ML-r2SCAN+D3 predicts that As₂₅Ge₁₃S₄₇Si₁₅ glass (remark: a learned potential made the glass) has a formation energy of -0.29 eV atom⁻¹.
ML-r²SCAN gives amorphous Sc48Si47Ti5 oxynitride with 40% N (remark: a learned potential made the glass) a formation energy of -2.48 eV atom⁻¹.